- rhombohedral TiVMnNi9 (R3m): ML-r2SCAN Poisson ratio 0.295
- Ni2Hg2OF6 (Fd-3m): ML-r2SCAN shifted to the HSE06 gap predicted onset above band gap 1.256 eV
- trigonal BaAl2Ti2O8 (P-3): ML-HSE06 refractive index 1.661
- triclinic PtCuZn2 (P-1): ML-r2SCAN width of hyperbolic range 0.000 eV